ML estimates (not first-principles results)

1. Au7CuP2 (I4/mmm): ML-DFT-r2SCAN average interband dielectric loss factor ε″ over the 800–2500 nm band 35.3
2. MgY2Zr (I-4): ML-DFT-r2SCAN average interband dielectric loss factor ε″ over the 800–2500 nm band 45.1
3. Ba2SrNbO6 (C2/m): ML-DFT-r2SCAN average interband dielectric loss factor ε″ over the 800–2500 nm band 1.7
4. AuCu3Fe16Rh2Sc4 (R-3m): ML-DFT-r2SCAN average interband dielectric loss factor ε″ over the 800–2500 nm band 47.0
5. Hf4ZrCrAs5 (P21/m): ML-DFT-r2SCAN average interband dielectric loss factor ε″ over the 800–2500 nm band 33.8
6. AgIn6Ta (P4/mmm): ML-DFT-r2SCAN average interband dielectric loss factor ε″ over the 800–2500 nm band 57.8
7. Ag5Au5Pt2 (C2/m): ML-DFT-r2SCAN average interband dielectric loss factor ε″ over the 800–2500 nm band 31.4
8. Ba3NiZn3 (C2/m): ML-DFT-r2SCAN average interband dielectric loss factor ε″ over the 800–2500 nm band 34.8
9. LaRh2Sn3 (Cmcm): ML-DFT-r2SCAN average interband dielectric loss factor ε″ over the 800–2500 nm band 29.2
10. Ca18La12N3O4Rh3Sn12 (R3): ML-DFT-r2SCAN average interband dielectric loss factor ε″ over the 800–2500 nm band 13.4
11. LiNb3O6 (P63/mcm): ML-DFT-r2SCAN average interband dielectric loss factor ε″ over the 800–2500 nm band 2.5
12. Ag10Au6La2Si3Sn (Cm): ML-DFT-r2SCAN average interband dielectric loss factor ε″ over the 800–2500 nm band 42.0